Estimated by a model fitted to DFT

* tetragonal SrGa₄(101) grown on rhombohedral NiS(112̄0): ML-estimated r2SCAN+rVV10 work of separation per unit area 1.62 J m⁻²
* hexagonal WSe₂(0001) grown on tetragonal AgAlTe₂(110): ML-estimated r2SCAN+rVV10 work of separation per unit area 0.2 J m⁻²
* cubic NdPt₂(100) grown on cubic AlP(100): ML-estimated r2SCAN+rVV10 (remark: this method failed a lab check: work of separation) work of separation per unit area 3.04 J m⁻²
* hexagonal Be(101̄0) grown on tetragonal ScVO₄(101): ML-estimated r2SCAN+rVV10 (remark: this method failed a lab check: work of separation) work of separation per unit area 1.39 J m⁻²
* hexagonal MnBi(101̄0) grown on tetragonal Nb₅Si₃(110): ML-estimated r2SCAN+rVV10 work of separation per unit area 2.21 J m⁻²
* orthorhombic PdGe(101) grown on orthorhombic NiFe₂O₄(100) [spinel (110)]: ML-estimated r2SCAN+rVV10 (remark: this method failed a lab check: work of separation) work of separation per unit area 1.61 J m⁻²
* Pnma NiGe(001) on I4/m Ga2Te5(121): ML-estimated r2SCAN+rVV10 (remark: this method failed a lab check: work of separation) work of separation per unit area 1.09 J m⁻²
* Au(001) deposited on CoSi₂(110) (fluorite structure): ML-estimated r2SCAN+rVV10 (remark: this method has passed no lab check, and failed one on pairs that react) interface separation energy 2.66 J m⁻²
* C2/m TaTe2(20-1) on P4/mbm Hf3Ge2(110): ML-estimated r2SCAN+rVV10 work of separation per unit area 1.6 J m⁻²
* P63/mmc WS2(0001) on P4mm PbTiO3(100): ML-estimated r2SCAN+rVV10 work of separation per unit area 0.46 J m⁻²
* cubic RuAl(100) grown on orthorhombic Cu₂ZnSiS₄(010): ML-estimated r2SCAN+rVV10 (remark: this method failed a lab check: work of separation) work of separation per unit area 2.4 J m⁻²
* cubic Au(110) grown on hexagonal K₃Bi(101̄0): ML-estimated r2SCAN+rVV10 (remark: this method failed a lab check: work of separation) work of separation per unit area 1.22 J m⁻²
* Pa-3 PdSb2(110) on Pm-3m TlCl(110): ML-estimated r2SCAN+rVV10 (remark: this method failed a lab check: work of separation) work of separation per unit area 0.61 J m⁻²
* orthorhombic YGe₃(010) grown on hexagonal Ti₅Si₃(101̄1): ML-estimated r2SCAN+rVV10 work of separation per unit area 3.37 J m⁻²
* Rh(111) deposited on N-terminated MoN(112̄0) (δ-MoN structure): ML-estimated r2SCAN+rVV10 (remark: this method has passed no lab check, and failed one on pairs that react) interface separation energy 2.83 J m⁻²
* R-3c Ga2O3(0001) on P-3m1 CaI2(0001): ML-estimated r2SCAN+rVV10 work of separation per unit area 0.29 J m⁻²
* hexagonal AlB₂(0001) grown on cubic Nb(111): ML-estimated r2SCAN+rVV10 work of separation per unit area 4.88 J m⁻²
* hexagonal Hf₅Si₃(101̄0) grown on cubic Cu₃NbS₄(110): ML-estimated r2SCAN+rVV10 (remark: this method failed a lab check: work of separation) work of separation per unit area 2.6 J m⁻²
* Im-3m V(110) on Pm-3m ZrRu(111): ML-estimated r2SCAN+rVV10 work of separation per unit area 4.72 J m⁻²
* Fm-3m LaSe(100) on Fm-3m Pt(100): ML-estimated r2SCAN+rVV10 work of separation per unit area 3.23 J m⁻²
* monoclinic ZnSiO₃(100) grown on trigonal SrGeTeO₆(112̄0): ML-estimated r2SCAN+rVV10 work of separation per unit area 1.33 J m⁻²
* hexagonal NbSi₂(101̄0) grown on tetragonal TaO₂(100): ML-estimated r2SCAN+rVV10 work of separation per unit area 1.65 J m⁻²
* Fm-3m ScB12(110) on P-6m2 TaN(11-20): ML-estimated r2SCAN+rVV10 work of separation per unit area 4.05 J m⁻²
* cubic Co₂MnSn(110) grown on cubic Ir₃Ge₇(110): ML-estimated r2SCAN+rVV10 work of separation per unit area 2.92 J m⁻²